Surrogate-model predictions

At the ML-estimated HSE level, C on the Si site paired with vanadium on the C site in 4H-carborundum (P63mc, No. 186) shows a pair binding energy (positive if bound) for C(Si)^× + vanadium(C)′ -> (C(Si)-vanadium(C))′ of 2.16 eV.